Formula	Symmetry	Method	Shear modulus G [GPa]
Pd2Cu5Au	I4/mmm, tetragonal	ML-r2SCAN	54
NaSiB3O7	P21, monoclinic	ML-r2SCAN+U+rVV10	47.2
La5Ga2Pb13	P-62m, hexagonal	ML-r2SCAN	15.5
Sr9Mn3S4O8	P1, triclinic	ML-r2SCAN	39.2